Surrogate-model predictions

According to surrogate HSE06, As on O's site next to P on La's site in rhombohedral LaAlO3 (R-3c) (remark: shallow levels aren't counted) has a transition level ε(-/3-) measured from the VBM of 4.34 eV.
According to estimated HSE06, Te on O's site next to interstitial O in cubic Y2O3 (Ia-3) (remark: shallow levels aren't counted) has a transition level ε(5+/4+) measured from the VBM of 0.03 eV.
According to ML-HSE06, Ti on Si's site next to Ti on Si's site in β-Si3N4 (P63/m) (remark: shallow levels aren't counted) has a transition level ε(0/-) measured from the VBM of 3.34 eV.
At the surrogate HSE06 level, Nb on Al's site next to Y on Al's site in wurtzite AlN (P63mc) (remark: shallow levels aren't counted) shows a transition level ε(-/2-) measured from the VBM of 5.52 eV.